Rough figures, taken from calculations and perturbed at random

When Co_i [+2] in ZnS (zinc-blende, unpaired electrons: 3) is calculated with approximate r2SCAN, the kinetic barrier to long-range diffusion (in all three dimensions) is 0.91 eV.